Surrogate-model predictions

Formula & Symmetry & System & Theory & Result \\
\hline
TiO2 & P42/mnm & +3 state of interstitial Mn, rutile & estimated r2SCAN & migration barrier 0.97 eV \\
LiTaO3 & R3c & Ni_int(+1), rhombohedral & ML-r2SCAN & hopping barrier for long-range diffusion 1.12 eV \\
C & Fd-3m & Cr substituting C and migrating via a C vacancy in charge state 0, diamond-cubic & ML-predicted r2SCAN & kinetic barrier to long-range diffusion 8.67 eV \\
SiGe & - & 0 state of diffusing Ag interstitials, ordered zinc-blende & ML-HSE06 & migration energy 0.52 eV \\
WSe2 & P63/mmc & S(i) in charge state 0, bulk 2H & estimated r2SCAN & rate-limiting migration barrier 1.04 eV \\
BN & F-43m & interstitial Ca atoms in charge state +2, zinc-blende & ML-predicted r2SCAN & diffusion barrier 2 eV \\
AlAs & F-43m & Si migration by the vacancy mechanism, zinc-blende, on Al's site, paired with a vacancy of Al, charge -2 & ML-estimated r2SCAN & activation energy for migration 2.2 eV \\
TiSi2 & Fddd & La migration by the vacancy mechanism, C54, on Si's site, paired with a vacancy of Si & ML-estimated r2SCAN & activation energy for migration 2.08 eV \\
ZnTe & - & Co in interstitial configuration carrying total charge 0, zinc-blende & estimated r2SCAN & migration energy 0.34 eV \\
orthorhombic Si2N2O & - & C_N-V_N pair [0] & ML-HSE06 & diffusion barrier 4.72 eV \\
β-Ga2O3 & - & vacancy-assisted W on Ga sites (with V_Ga) in the -2 charge state & ML-estimated HSE06 & migration barrier 2.65 eV \\
SiC & - & interstitial N with charge -3, 4H & ML-estimated r2SCAN & energy barrier for diffusion (excluding formation) 2.48 eV \\
rock-salt MgO & - & Cl atom at an interstitial site carrying total charge -1 & estimated HSE06 & long-range migration barrier 1.41 eV \\
In2O3 & Ia-3 & interstitial P atom [+3], bixbyite & surrogate HSE06 & long-range migration barrier 1.51 eV \\
YOF & - & interstitially diffusing La with charge +3, rhombohedral & ML-HSE06 & migration energy 2.16 eV \\
NiSi & - & Y_Ni + V_Ni complex, orthorhombic & estimated r2SCAN & activation energy for migration 2.58 eV \\